A fitted model's guesses for known or invented materials (not calculations)

NpAgLi2Se4 in P2/m, monoclinic / ML-r2SCAN / energy of formation -1.14 eV/atom
ScB2 on InGaP2(110) / ML-r2SCAN / interface energy 0.79 J/m²
(1 0 1)-oriented CaCsAs surface in P4/nmm, tetragonal, from the bulk band edges / ML-r2SCAN / ionization energy 2.44 eV
Al2SiO5 in Imm2, orthorhombic / ML-r2SCAN / electronic permittivity by r2SCAN 2.65
amorphous SiO2/HfO2 with a mixed-oxide dipole layer (75% Sc, 25% Ra) / ML-r2SCAN (remark: a learned potential made the glass; this method failed a lab check; the HfO2 is largely crystalline) / threshold shift -0.479 V
(1 0 0)-oriented Cd9Ag2Ca surface in I4_1/amd, tetragonal / ML-r2SCAN / surface energy 0.72 J/m2
cubic PbF2(110)/monoclinic Sc2Si2O7(110) / ML-r²SCAN+rVV10 (remark: this method failed a lab check) / work of separation 0.98 J/m²
Tl2Na2PMo3O12 in Fmmm, orthorhombic / ML-r2SCAN / predicted band gap 0.00 eV
PtTe2 monolayer/Sb(01-12) / ML-r²SCAN+rVV10 with HSE06 band edges (remark: this method failed a lab check) / electron barrier 0.56 eV
BiNaSiO5 in Pnma, orthorhombic / ML-r2SCAN / hole mass 3.9 m_e
amorphous 49.6HfO2-19.5Al2O3-19.5La2O3-11.3Ta2O5 (mol%) / ML-r²SCAN+rVV10 (remark: a learned potential made the glass) / density 7.03 g/cm³
monoclinic SrAl4O7(001)/trigonal SiO2(01-11) / ML-r²SCAN+rVV10 (remark: this method failed a lab check) / work of separation 2.57 J/m²
bilayer TiNbS4 / ML-r²SCAN+rVV10 (remark: this method failed a lab check) / work of separation 0.349 J/m²
(0 0 1)-oriented Ni2Mg3Ba surface in C2/m, monoclinic / ML-r2SCAN / work function 2.40 eV
PdHgLa2O6 in P2_1/c, monoclinic / ML-r2SCAN / hole mass 2.01 m_e
ScInFeO4 in Imma, orthorhombic / ML-r²SCAN+U / mean electron mass 0.39 m_e
SnAc3C in Pm-3m, cubic / ML-r2SCAN / predicted band gap 0.00 eV
BeKCsI4 in Ima2, orthorhombic / ML-r²SCAN and r²SCAN+rVV10 / electronic permittivity 3.16
TaGe2/3C-SiC(110) Schottky contact / ML-r²SCAN with HSE06 band edges (remark: this method failed a lab check) / electron barrier 0.56 eV
LiFr2SbCl6 in Fm-3m, cubic / ML-r²SCAN+rVV10 / hole mass 1.72 m_e
AgCa2Ge2 in C2/m, monoclinic / ML-r2SCAN / shear modulus 37.1 GPa
cubic BaO(100)/orthorhombic AlInN2(010) [wurtzite (10-10)] heterointerface, fit 2 / ML-r²SCAN+rVV10 with HSE06 band edges / valence offset (film less substrate) -0.34 eV
InMg23Cd8NTe31 in P1, triclinic / ML-HSEsol / energy of formation -0.85 eV/atom
CdOsBr6 in C2/m / ML-r²SCAN+rVV10 / energy of formation -0.50 eV/atom